* Cs2Nb3O5Cl7 (C2/c): ML-r2SCAN+rVV10 hole effective mass 5.9 m0
* Na2[B(OH)4]Br (P4/nmm), T/K = 300: ML-r2SCAN meta-GGA κL (isotopically pure) 2.01 W/(m·K)
* BiPt2O4 (P-1), oxygen vacancy diffusion, path: the easiest: ML-r2SCAN on a learned potential's paths migration energy ΔEm 1.84 eV
* Ti15Sb19 (10-10) surface (R-3c): ML-r2SCAN meta-GGA r²SCAN ΔE_ads(S) -2.33 eV
* MgSnSi2O6 (1 1 0) surface (C2/c): ML-r2SCAN+U ionization potential (IP) 6.43 eV
* CuSCN (R3m), Si_{N}: ML-HSE06 hybrid DFT (remark: further charges may be stable) (+/0) CTL above the VBM 0.50 eV
* Bi2O3 (P21/c), neutral V_{O}, oxygen-rich environment: ML-r2SCAN meta-GGA defect formation energy 3.26 eV
* AgLaOTe (Pmc21): ML-r2SCAN+rVV10 bulk modulus B0 68 GPa
* amorphous As31Si3Se44S22: ML-r2SCAN+rVV10 (remark: a learned potential made the glass) mass density 3.83 g/cm³
* LaFe4Pt8 (I4/mmm): ML-DFT (PBEsol) electron-phonon resistivity at 300 K 27.7 micro-ohm cm
* amorphous Ge46Si8S16Se30: ML-r2SCAN+rVV10 (remark: a learned potential made the glass) elastic modulus 35.4 GPa
* crystalline NbTa/a-HfSiO4 stack, with 4.5 O/nm² at the interface: ML-r2SCAN meta-GGA (remark: a learned potential made the glass; this method failed a lab check) effective metal work function 4.22 eV
* non-crystalline 87Y2O3-13Al2O3 (mol%): ML-r2SCAN+rVV10 (remark: a learned potential made the glass) elastic modulus 114 GPa
* Fm-3m DyH2(111) contact on C2/c BiVO4(110): ML-r2SCAN+rVV10 with HSE06 band edges (remark: this method failed a lab check; 4f levels left out) n-SBH 0.20 eV
* Sc (I4/mmm), single phosphorus impurity atom: ML-r2SCAN meta-GGA enthalpy of solution from the pure element -2.59 eV
* Rb2AlF5 (Pnma): ML-HSE06 hybrid DFT estimated energy gap 9.09 eV
* Cs4PbF6 (R-3): ML-r2SCAN+rVV10 estimated energy gap 5.13 eV
* Li/β-Ga2O3(100) interface: ML-r2SCAN meta-GGA interface energy -6.17 J m-2
* TiNb5C6 (1 0 -1) surface (C2/m): an ML model of the study of adsorption in HSE06 (starting from r2SCAN+rVV10's structures) DFT-HSE06 adsorption energy of atomic oxygen 0.42 eV
* Ca8CoCuSiGe (P-6m2): ML-r2SCAN+rVV10 ħω_p 1.49 eV
* ZrTi3Ga6Pt3 (P-3m1), (01-12) surface: an ML model of the study of adsorption in HSE06 (starting from r2SCAN's structures) DFT-HSE06 adsorption energy of atomic sulfur -2.60 eV
* Ag6Zn3Sn3Se4S8 (Cm), H_{i}: an ML model of the study of a defect (r2SCAN, against HSE06's band edges) (remark: further charges may be stable) defect formation energy for a midgap Fermi level, minimized over the allowed atomic chemical potentials 0.98 eV
* Ni4B3 on 3C-SiC(110): ML-r2SCAN with HSE06 band edges (remark: this method failed a lab check) n-SBH 0.61 eV
* β-(AlxGa1−x)2O3 (x = 0.375)/β-Al0.5In0.25Ga1.25O3 heterojunction, (010) orientation, at the in-plane lattice constant of β-Al0.75Ga1.25O3: an ML model of a dielectric-dependent hybrid + SOC (remark: this method failed a lab check) CBO (second layer relative to the first layer) -0.62 eV